Estimated by a model fitted to DFT

{"compound": "As1 Ga1", "system": "selenium–manganese complex (Se_As–Mn_Ga)", "method": "ML-HSE", "binding energy (positive if they attract) (Mn_Ga(0) + Se_As(+1) → Mn_Ga–Se_As(+1)) [eV]": 0.32}
{"compound": "α-quartz SiO2", "system": "copper–calcium complex (Cu_i–Ca_Si)", "method": "ML-HSE", "remark": "shallow levels aren't counted", "transition level below conduction band (+1/0) [eV]": 5.36}
{"compound": "diamond-cubic C", "system": "diffusion of carbon-site oxygen via carbon vacancies, charge state 0", "method": "ML-estimated HSE", "migration barrier [eV]": 6.7}
{"compound": "Ge", "system": "cobalt–nitrogen complex (Co_i–N_Ge)", "method": "ML-estimated HSE", "binding energy (positive if they attract) (Fermi level at the valence band's top) [eV]": 0.46}
{"compound": "Ga1 N1", "system": "chromium–magnesium complex (Cr_i–Mg_Ga)", "method": "ML-estimated HSE", "binding energy (positive if they attract) (Mg_Ga(-1) + Cr_i(+1) → Mg_Ga–Cr_i(0)) [eV]": 0.9}
{"compound": "zinc-blende ZnSe", "space_group": "F-43m", "system": "vacancy of Se next to interstitial C", "method": "ML-HSE", "binding energy (positive if they attract) (between neutral defects) [eV]": 1.71}
{"compound": "cubic Y2O3", "system": "sodium–nitrogen complex (Na_i–N_i)", "method": "estimated HSE", "binding energy (positive if they attract) (N_i(+2) + Na_i(+1) → N_i–Na_i(+3)) [eV]": -0.36}
{"compound": "monoclinic Ga2O3", "system": "carbon–fluorine complex (C_i–F_O)", "method": "surrogate HSE", "remark": "shallow levels aren't counted", "transition level above valence band (+2/+1) [eV]": 2.69}
{"compound": "4H-SiC", "system": "interstitial strontium (Sr_i) diffusion, charge state +2", "method": "estimated HSE", "migration barrier [eV]": 2.49}
{"compound": "Al1 As1", "system": "silicon–iron complex (Si_As–Fe_Al)", "method": "ML-estimated HSE", "remark": "shallow levels aren't counted", "transition level above valence band (0/-1) [eV]": 0.62}
{"compound": "Al1 N1", "system": "tin–hafnium complex (Sn_Al–Hf_Al)", "method": "surrogate HSE", "binding energy (positive if they attract) (Hf_Al(-1) + Sn_Al(-1) → Hf_Al–Sn_Al(-2)) [eV]": 1.27}
{"compound": "α-SnO", "space_group": "P4/nmm, tetragonal", "system": "iron–vacancy complex (Fe_i–v_O)", "method": "ML-predicted HSE", "binding energy (positive if they attract) (v_O(0) + Fe_i(+2) → v_O–Fe_i(+2)) [eV]": 1.03}
{"compound": "O1 Zn1", "system": "potassium–chlorine complex (K_i–Cl_O)", "method": "estimated HSE", "binding energy (positive if they attract) (between neutral defects) [eV]": -0.46}
{"compound": "rutile SnO2", "space_group": "P4_2/mnm, tetragonal", "system": "lithium–silicon complex (Li_i–Si_Sn)", "method": "ML-predicted HSE", "binding energy (positive if they attract) (Fermi level at the conduction band's bottom) [eV]": 0.35}
{"compound": "beta-Si3N4", "system": "phosphorus–hafnium complex (P_Si–Hf_Si)", "method": "estimated HSE", "remark": "shallow levels aren't counted", "transition level above valence band (+1/-1) [eV]": 3.63}
{"compound": "h-BN", "space_group": "P6_3/mmc, hexagonal", "system": "tungsten–magnesium complex (W_B–Mg_B)", "method": "surrogate HSE", "remark": "shallow levels aren't counted", "transition level below conduction band (+1/0) [eV]": 3.08}
{"compound": "o-HfO2", "space_group": "Pca2_1, orthorhombic", "system": "oxygen–manganese complex (O_i–Mn_Hf)", "method": "ML-HSE", "remark": "shallow levels aren't counted", "transition level above valence band (-1/-3) [eV]": 2.53}
{"compound": "2H-WSe2", "system": "vacancy–lithium complex (v_Se–Li_W)", "method": "estimated HSE", "binding energy (positive if they attract) (Fermi level at the conduction band's bottom) [eV]": 0.37}
{"compound": "m-ZrO2", "system": "tungsten–nitrogen complex (W_Zr–N_O)", "method": "ML-HSE", "binding energy (positive if they attract) (Fermi level at the host's own trapped hole's level) [eV]": -1.51}
{"compound": "MgO", "space_group": "Fm-3m", "system": "Na migration by the vacancy mechanism, rock-salt, on Mg's site, paired with a vacancy of Mg, charge -3", "method": "ML-estimated r²SCAN", "migration barrier [eV]": 2.05}
{"compound": "Ga1 P1", "system": "nitrogen–boron complex (N_P–B_Ga)", "method": "ML-predicted HSE", "binding energy (positive if they attract) (Fermi level at mid-gap) [eV]": -0.33}
{"compound": "HfZrO4", "space_group": "Pc", "system": "Se on O's site next to a vacancy of Zr, an ordered alloy", "method": "ML-estimated HSE", "remark": "shallow levels aren't counted", "transition level below conduction band (0/-2) [eV]": 3.09}
{"compound": "TiO2", "space_group": "P42/mnm", "system": "F migration by the interstitial mechanism, rutile, charge +1", "method": "ML-predicted HSE", "migration barrier [eV]": 2.01}
{"compound": "θ-Al2O3", "system": "zinc–tantalum complex (Zn_Al–Ta_Al)", "method": "estimated HSE", "binding energy (positive if they attract) (Fermi level at the conduction band's bottom) [eV]": -0.09}
{"compound": "cubic In2O3", "system": "tantalum–phosphorus complex (Ta_In–P_O)", "method": "ML-HSE", "remark": "shallow levels aren't counted", "transition level above valence band (+5/+3) [eV]": 1.1}
{"compound": "diamond cubic Si", "space_group": "Fd-3m", "system": "Ag on Si's site next to interstitial Li", "method": "ML-estimated HSE", "binding energy (positive if they attract) (Ag_Si(-2) + Li_i(+1) + e⁻ → Ag_Si–Li_i(-2)) [eV]": 1.22}
{"compound": "cubic BAs", "space_group": "F-43m", "system": "Al on B's site next to F on As's site", "method": "surrogate HSE", "binding energy (positive if they attract) (between neutral defects) [eV]": 1.59}
{"compound": "YF3", "space_group": "Pnma", "system": "I migration by the interstitial mechanism, orthorhombic, charge -1", "method": "ML-r²SCAN", "migration barrier [eV]": 0.89}
{"compound": "TiN", "space_group": "Fm-3m", "system": "Mn migration by the vacancy mechanism, rock-salt, on N's site, paired with a vacancy of N", "method": "ML-r²SCAN", "migration barrier [eV]": 4.24}
{"compound": "fluorite-type CaF2", "system": "diffusion of calcium-site scandium via calcium vacancies, charge state -1", "method": "surrogate r²SCAN", "migration barrier [eV]": 2.52}
{"compound": "InGaZnO4", "space_group": "P2/m", "system": "As migration by the interstitial mechanism, ordered crystalline, charge -1", "method": "estimated r²SCAN", "migration barrier [eV]": 0.76}
{"compound": "2H-WS2", "space_group": "P63/mmc", "system": "Mg on W's site next to interstitial Cl", "method": "ML-HSE", "binding energy (positive if they attract) (Mg_W(0) + Cl_i(+1) → Mg_W–Cl_i(+1)) [eV]": 1.47}